These calculated values have been blurred a little, so none is exact

approximate hybrid DFT (HSE06) gives Brᵢ diffusion in corundum aluminum oxide (No. 167) (+1 charge state) a migration barrier (in all three dimensions) of 1.5 eV.
approximate hybrid DFT (HSE06) predicts that an Al-on-Si substitution next to the Si vacancy (AlSi–VSi) in zinc-blende silicon carbide (remark: Al_Si–v_Si can rearrange into a lower defect; v_Si can rearrange into a lower defect) has a binding energy (positive if they attract) (Al_Si(-1) + v_Si(-1) → Al_Si–v_Si(-2)) of -0.68 eV.
approximate hybrid DFT (HSE06) predicts that Ca on Hf's site next to N on O's site in monoclinic HfO2 (P21/c) (remark: the host may rearrange around Ca_Hf–N_O(+5); Ca_Hf–N_O(+5) may not be converged; the host may rearrange around Ca_Hf–N_O(+4); Ca_Hf–N_O(+4) may not be converged) has a transition level above valence band (+5/+4) of -0.49 eV.
approximate DFT (r2SCAN) gives Y-vacancy-assisted migration of Y-site Ga in rhombohedral yttrium oxyfluoride (No. 166) (-3 charge state) a migration barrier (within the (0 0 1) plane) of 2.9 eV.
approximate hybrid DFT (HSE06) gives In migration by the interstitial mechanism in SnO2 (P42/mnm) (rutile, charge +3) a migration barrier (along [0 0 1]) of 0.35 eV.
approximate hybrid DFT (HSE06) predicts that a Cd-on-Ga substitution next to the Ga vacancy (CdGa–VGa) in gallium(III) nitride (remark: Cd_Ga–v_Ga(0) can rearrange into a lower defect; the host may rearrange around Cd_Ga–v_Ga(0); Cd_Ga–v_Ga can rearrange into a lower defect) has a binding energy (positive if they attract) (between neutral defects) of 1.96 eV.
approximate hybrid DFT (HSE06) predicts that Ta on Mo's site next to a vacancy of S in 2H-MoS2 (P63/mmc) has a binding energy (positive if they attract) (between neutral defects) of -0.12 eV.
approximate hybrid DFT (HSE06) gives a Ge-on-Si substitution next to H at an interstitial site (Ge_Si–Hᵢ) in β-silicon nitride a binding energy (positive if they attract) (Ge_Si(0) + H_i(+1) → Ge_Si–H_i(+1)) of 0.32 eV.
approximate hybrid DFT (HSE06) predicts that a Mg-on-B substitution next to a Si-on-B substitution (MgB–SiB) in cubic boron nitride has a binding energy (positive if they attract) (between neutral defects) of 5.64 eV.
approximate hybrid DFT (HSE06) gives a Ca-on-Al substitution next to an Y-on-Al substitution (CaAl–YAl) in aluminum nitride a binding energy (positive if they attract) (Fermi level at the conduction band's bottom) of -0.09 eV.
approximate hybrid DFT (HSE06) predicts that As on the Ga site next to a Sn-on-Ga substitution (AsGa–SnGa) in gallium(III) arsenide has a transition level above valence band (+1/0) of 1.3 eV.
approximate hybrid DFT (HSE06) predicts that an Al-on-Hf substitution next to a Ta-on-Hf substitution (AlHf–TaHf) in HZO (No. 7) (ordered arrangement of the alloy atoms) (remark: some electrons of Al_Hf–Ta_Hf(-5) may be the host's own; Al_Hf–Ta_Hf(-5) may not be converged; some electrons of Ta_Hf(-4) may be the host's own) has a binding energy (positive if they attract) (Al_Hf(-1) + Ta_Hf(-4) → Al_Hf–Ta_Hf(-5)) of -0.05 eV.
approximate hybrid DFT (HSE06) predicts that a Mg-on-Si substitution next to Cu at an interstitial site (Mg_Si–Cuᵢ) in quartz (silicon dioxide) (No. 154) (remark: Mg_Si–Cu_i(0) can rearrange into a lower defect; Mg_Si–Cu_i can rearrange into a lower defect) has a transition level below conduction band (0/-1) of 3.62 eV.
approximate hybrid DFT (HSE06) gives O vacancy in ZrSiO4 (I41/amd) a transition level above valence band (-1/-2) of 6.23 eV.
approximate DFT (r2SCAN) predicts that Ruᵢ diffusion in bixbyite indium(III) oxide (No. 206) (+2 charge state) (remark: At the highest saddle the closed shell isn't the lowest electronic state; If the spin changes on the way, to 2 unpaired electrons, the barrier in r2SCAN could be as low as 2.16 eV) has a migration barrier (in all three dimensions) of 2.45 eV.
approximate hybrid DFT (HSE06) gives W on In's site next to Zn on Ga's site in InGaZnO4 (P2/m) (an ordered alloy) a binding energy (positive if they attract) (Fermi level at the conduction band's bottom) of 0.52 eV.
approximate hybrid DFT (HSE06) predicts that a Mg-on-Ga substitution next to the O vacancy (MgGa–VO) in beta-gallium(III) oxide has a binding energy (positive if they attract) (Fermi level at the conduction band's bottom) of 0.5 eV.
approximate hybrid DFT (HSE06) gives Ga on Zr's site next to interstitial F in monoclinic ZrO2 (P21/c) a transition level above valence band (0/-2) of 2.61 eV.
approximate hybrid DFT (HSE06) predicts that a germanium–silicon divacancy (VGe–VSi) in zinc-blende SiGe (No. 216) (ordered arrangement of the alloy atoms) (remark: v_Ge–v_Si(0) can rearrange into a lower defect; v_Ge–v_Si can rearrange into a lower defect; v_Ge(0) can rearrange into a lower defect) has a binding energy (positive if they attract) (v_Ge(0) + v_Si(0) → v_Ge–v_Si(0)) of 1.86 eV.
approximate hybrid DFT (HSE06) predicts that a Bi-vacancy complex (BiSi–VSi) in silicon has a transition level above valence band (+1/0) of 0.14 eV.
approximate hybrid DFT (HSE06) predicts that a Si-on-B substitution next to the B vacancy (SiB–VB) in cubic boron arsenide (No. 216) has a transition level above valence band (+1/0) of 0.08 eV.
approximate hybrid DFT (HSE06) gives an Al-on-Mg substitution next to the O vacancy (AlMg–VO) in magnesia a binding energy (positive if they attract) (Al_Mg(+1) + v_O(+1) → Al_Mg–v_O(+2)) of -0.51 eV.
approximate hybrid DFT (HSE06) predicts that Al on Si's site next to Si on Hf's site in HfSiO4 (I41/amd) (remark: Al_Si–Si_Hf can rearrange into a lower defect; the host may rearrange around Al_Si–Si_Hf(+2); the host may rearrange around Si_Hf(+2)) has a binding energy (positive if they attract) (Al_Si(0) + Si_Hf(+2) → Al_Si–Si_Hf(+2)) of 0.25 eV.
approximate hybrid DFT (HSE06) gives a N-on-O substitution next to the Sn vacancy (NO–VSn) in alpha-stannous oxide (No. 129) a binding energy (positive if they attract) (N_O(-1) + v_Sn(-2) + 2 h⁺ → N_O–v_Sn(-1)) of -0.79 eV.